Surrogate-model predictions for real and hypothetical materials (not calculations)

ML-r2SCAN+U+rVV10 shifted to the HSE06 gap run on CdH2Cl4 (C2/m) finished: refractive index n (λ → ∞) = 1.73
ML-r²SCAN run on Tl3KRb2F6 (#12) finished: density-of-states mass md* for holes = 5.8 m0
ML-r2SCAN+rVV10 run on TbCsSe2 (#166) finished: hole effective mass along the c axis = 3.3 m0
ML-HSE run on CoLa2BaS5 (#140) finished: birefringence = 0.046
ML-r²SCAN run on CuPt2La2 (#71) finished: crystal density = 11.0 g/cm³
ML-r2SCAN with spin–orbit coupling run on PbSn2Rb4Cs8O12 (#2) finished: linear-in-k valence-band spin-splitting parameter = 0.0000 eV Å
ML-r2SCAN with HSE06 band edges run on Ge(001) contacted by VNi2Ga (remark: this method failed a lab check) finished: Schottky barrier Φp = 0.15 eV
ML-r²SCAN run on Zn2Ti6N (#164) finished: reflectance at 633 nm = 55.1 %
ML-r²SCAN run on Pt4Cu5 (#139) finished: maximum atomic magnetic moment μ_max = 0.242 μ_B
ML-r²SCAN run on ScIn3O6 (#2), for T = 300 K finished: median τ of heat-carrying phonons = 24.7 ps
ML-r²SCAN run on Zn2IrMg4 (#166) finished: ε2 at 5 eV excluding the intraband (Drude) term = 4.14
ML-r²SCAN run on Ga9Pt2Tb3 (#164) finished: ε2 at 5 eV excluding the intraband (Drude) term = 8.8
ML-r²SCAN run on Sr3(AsO4)2 (R-3m), (02-21) surface finished: predicted surface bandgap Eg = 4.54 eV
ML-r²SCAN run on CuBe2Al4 (Cmcm) finished: mean imaginary part of the interband dielectric function from 800 to 2500 nm = 64.0
ML-r²SCAN run on Mo4P5 (#109) finished: product of electrical resistivity ρ and carrier mean free path λ = 23.0 ×10⁻¹⁶ Ω m²
ML-r²SCAN run on MoNiB3 (Cmcm), (131) surface finished: average surface stress (fxx + fyy)/2 (positive in tension) = 4.50 N/m